All values below are estimates from a machine-learned model of what the named method would give, not calculations or measurements. Some random noise has been added.

The dopant segregation energy (best interface site relative to the semiconductor interior, negative if the interface is preferred) that estimated r2SCAN meta-GGA assigns to phosphorus on a host lattice site at the interface of Si(100) with an overlayer of PtGe (MnP type) (remark: an idealized interface) is -0.88 eV.
The estimated r2SCAN meta-GGA result for the interfacial dopant segregation energy of a substitutional phosphorus atom in the interfacial region of Pt2Ge/Si(111) (remark: an idealized interface) is -0.7 eV.
The estimated r²SCAN+rVV10 result for the work of separation after relaxation of an overlayer of Ag(111) on B-terminated aluminium diboride-type TiB2(0001) with 5.4e14 hydrogen atoms per square centimetre at the buried interface (remark: this method has passed no lab check, and failed one on pairs that react) is 2.0 J/m2.
The value we adopt for the estimated r2SCAN meta-GGA relaxed film-substrate work of separation of the Sb(0001)/B-terminated aluminium diboride-type ScB2(11-21) boundary decorated with fluorine at an areal density of 11.5 nm^-2 (remark: not checked against measurements) is 0.3 J/m2.
Estimated r²SCAN+rVV10 puts the relaxed separation work for the Nb(110)/lithium niobate-type LiTaO3(10-10) boundary decorated with boron at a coverage of 0.94 ML (remark: this method failed a lab check: a work of adhesion's change between two substrates) at about 1.7 J/m2.
Estimated r2SCAN meta-GGA puts the relaxed work of separation for the Ag(001)/rock salt-type TiC(001) interface with boron at a coverage of 3/4 ML (remark: not checked against measurements) at 2.0 J/m2.
Property: bulk-to-interface segregation energy; system: an extra zinc atom between lattice sites at the interface of Ta2Si (CuAl2 type) on Si(100) (remark: an idealized interface); estimated r2SCAN meta-GGA value: -1.7 eV.
Q: What is the estimated HSE06 hybrid DFT pairing energy for neutral defects (positive means attraction) for Nb on Si's site next to interstitial Ni in diamond cubic Si (Fd-3m)? A: about 0.78 eV.
With estimated HSE06 hybrid DFT, the interstitial binding energy (relative to the existing neutral cluster and a distant neutral interstitial, positive if bound) for a cluster of two B substituted next to a vacancy in diamond cubic elemental silicon after capturing an interstitial nitrogen atom is 3.4 eV.
For the P_Si substitutional defect at the interface of Si(100) with an overlayer of Rh2Ge (remark: an idealized interface), estimated r2SCAN meta-GGA gives the bulk-to-interface transfer energy (dopant energy at the best interface site minus that in the semiconductor) as about -1.3 eV.
Note that the estimated r2SCAN meta-GGA best-site segregation energy for substitutional aluminum on the Si site at the plane of contact between BaSi (relaxed from COD 2311051) and Si(100) (remark: an idealized interface) is -1.4 eV.
Q: What is the estimated HSE06 hybrid DFT total association energy (energy released when the vacancy and all dopants come together, all species neutral) for a vacant site bordered by one N and two As in substitutional positions in diamond cubic Si (Fd-3m)? A: 5.8 eV.
Modelling a complex of one vacancy and two Be and two Ga on adjoining lattice sites in diamond cubic Si (Fd-3m, #227) with estimated HSE06 hybrid DFT, one finds that the total binding energy (fully separated minus clustered, neutral charge states throughout) is 5.5 eV.
For a layer of Pb(111) on a substrate of ZrO2(-111) (baddeleyite type) with nitrogen impurities at 2.3e14 cm⁻² sandwiched between them (remark: this method failed a lab check: a work of adhesion's change between two substrates), the estimated r²SCAN+rVV10 relaxed work of adhesion is about 0.7 J/m2.
